Estimates, from a fitted model

# ML-estimated forbidden gap [eV]
erbium trihydride = 2.6
Sc$_2$VPO$_8$ = 3.9
Cs$_{0.98}$Rb$_{0.02}$YHgSe$_3$ = 2.5
Eu$_4$CrCuS$_4$O$_5$ = 1.1
Eu0.7Ba0.3Zn2As2 = 0.9
Er$_{0.01}$I$_3$Sc$_{0.99}$ = 2.7
OF$_{0.5}$Br$_{0.5}$ = 4.4
Mg$_{0.66}$Mn$_{0.34}$GeN$_2$ = 3.1
B$_9$H$_7$Br$_2$Nb = 3.2
Ba$_{1.764}$H$_{2.529}$I$_{0.85}$Br$_{0.15}$ = 3.1
LiSmZnTe$_3$ = 1.3
Cs$_3$Bi$_{0.5}$Sb$_{1.5}$Br$_9$ = 2.4
Pt4SeS1.5O1.5 = 0.9
K$_{0.8}$Cl$_{0.2}$Cu$_2$O$_2$ = 1.7
Ba$_2$Nb$_4$C$_2$SeN$_{10}$ = 2.0
Sr3S3BrO8 = 5.2